Estimates, from a fitted model

For each compound: ML-estimated second-order elastic constant C12 [GPa]; ML-estimated hardness [gigapascals]; ML-estimated compression modulus [GPa]; ML-estimated heat conductivity [W/mK]
CeCoAs2 is 57 5.1 100 8
Mo3Si7 is 104 12.0 200 27
AlAsS4 is 1.39 1.85 19 2.8
AgB2 is 117 13.8 180 54
Ni0.97Au0.03 is 150 1.40 190 130
FeRhBe (Fm-3m, #225) is 139 6.0 190 27
Fe4W is 129 9.3 200 14
LiRb2LuCl6 is 12.9 0.76 24 0.9
SrTlCl3 (Pm-3m, #221) is 13.3 0.480 25 0.61
Ca0.081Mg0.069Al1.9Fe2.925Si3I0.36O11.64 is 108 12.7 170 3.8
Tm0.96Te0.8S0.2 is 26.7 2.66 72 8
Cs2NaBiBr6 (Fm-3m) is 10.5 0.60 17 0.32
RbCr3Cl10 is 12.9 1.77 19 1.3
Ca2.98Mg0.02Fe1.96Al0.04Si3O12 is 89 13.0 160 7.3
Ge0.952Sb0.048 is 42.6 6.2 67 9
Hf5Pt3 is 139 6.4 170 5.6